Approximate values from a learned model for materials that may not exist (not calculations):

amorphous HfO2 with a crystalline BeN metal gate was studied in ML-r2SCAN (remark: a learned potential made the glass; this method failed a lab check), where its effective metal work function equals 4.0 eV.

Within an ML model of a dielectric-dependent hybrid + SOC, the junction between KTaO3 and Sr0.5Pb0.5Hf0.5Ge0.5O3, pseudomorphic on BaTiO3(001) (remark: this method failed a lab check) is found to have a valence-band offset (KTaO3 minus Sr0.5Pb0.5Hf0.5Ge0.5O3) of -0.9 eV.

Within ML-r²SCAN with HSE06 band edges, the oxygen self-interstitial in YTaO4 in C2/c (remark: further charges may be stable) is found to have a (+/0) charge transition level above the VBM of 0.9 eV.

Within ML-GW (G₀W₀@r²SCAN), Sr2Ca3Mn3AsO13 in C2/m is found to have a predicted band gap of 1.9 eV.

Within ML-r²SCAN+rVV10 with HSE06 band edges, Fm-3m AgBr(110) on R-3c AlF3(10-14), fit 2 is found to have a valence-band offset (AgBr minus AlF3) of 5.8 eV.

Within ML-r2SCAN, the (210) surface plane of GdCaNi4 in F-43m is found to have a surface formation energy of 1.5 J m⁻².

Within ML-r²SCAN with HSE06 band edges, W on ZnO(10-10) (remark: this method failed a lab check) is found to have an n-type SBH of -0.1 eV.

Within ML-r²SCAN+U, BiMgF6 in P-1 is found to have a hole mass of 9 m₀.

a-SiScAlHfOxNy (Si:Sc:Al:Hf = 32:31:30:7, O:N = 77:23) was studied in an ML model of a learned potential, where its mass density equals 3.5 g/cm3.

Within ML-r²SCAN with HSE06 band edges, InGaP2(001) contacted by YSb (remark: this method failed a lab check) is found to have an n-type SBH of 0.8 eV.

Within ML-r2SCAN, the (131) surface plane of Ca5Si6 in Cmmm is found to have a work function of 3.5 eV.

Within ML-r2SCAN, a neutral missing cobalt atom in Rh2Co3Sb3 in Pmmm (Co-rich chemical potentials) is found to have an E_form of -0.3 eV.

Within ML-r²SCAN with HSE06 band edges, a substitutional chlorine impurity at the oxygen site in LaCuO2 in R-3m (remark: further charges may be stable) is found to have a (+/0) charge transition level above the VBM of 2.8 eV.

Cd(0001) on HfSiO4(100) (zircon structure) was studied in ML-r²SCAN+rVV10 (remark: this method failed a lab check), where its work of separation W_sep equals 0.5 J m⁻².

Within ML-r²SCAN with HSE06's shift, a-In0.32As0.05Te0.63 (remark: a learned potential made the glass; this method failed a lab check) is found to have a predicted Tauc band gap of 0.9 eV.

AgK2VO4 in I-42m was studied in ML-r²SCAN+U, where its rigidity modulus equals 15 GPa.